# ML estimates for real and hypothetical materials (not first-principles results)

formula  symmetry  theory  K_0 [GPa]
tetragonal PdCuO2  No. 98  ML-r2SCAN+U  171
monoclinic ordered Sr3Sb1.5As0.5  No. 14  ML-r2SCAN+rVV10  31
triclinic VLa3O7  No. 2  ML-r²SCAN  97
hexagonal Pt2Zn7Mg3YCa12  No. 187  ML-r²SCAN  35